These calculated values have been blurred a little, so none is exact.

With the approximate DFT-r2SCAN functional, the partitioning energy (bulk AlN minus bulk GaN) for the Be-on-Al or Be-on-Ga substitutional defect at the interface of AlN on (0001) GaN (2.85 × 10¹⁴ atoms per square centimeter) works out to about 0.4 eV.
Question: For Au$_{\mathrm{i}}$ migration in Ge (+1 charge state), what is the E$_{mig}$ for 3D diffusion in approximate DFT-HSE06? Answer: about 0.4 eV.
The table lists the approximate r²SCAN+rVV10 work of separation for R-3m Bi2Se3(0001) on I41/a HfGeO4(001) as 0.77 J m⁻².
The predicted (1+/0) charge transition level below the CBM for the S-Sb pair (S$_{\mathrm{Si}}$–Sb$_{\mathrm{Si}}$) in Si, using approximate DFT-HSE06, is about 0.15 eV.
For diffusion of the Ge$_{\mathrm{Sc}}$-V$_{\mathrm{Sc}}$ complex in bixbyite Sc$_2$O$_3$ (-2 charge state), approximate DFT-HSE06 gives the maximum saddle-point energy of jumps in which the solute moves as about 2.59 eV.
Here the per-defect segregation energy for the Cu Σ17(530) boundary (S in interstitial void no. 1) is given by approximate DFT-r2SCAN as -1.42 eV.
For the electron barrier height shift of P for Si in plane 1 (site 6, with 4 Ti and 3 Si as neighbours) at a contact of amorphous Ti0.50Si0.50 on Si, wide sample 4, approximate r²SCAN (VASP, relaxed, k points: 3) yields about 0.13 eV.
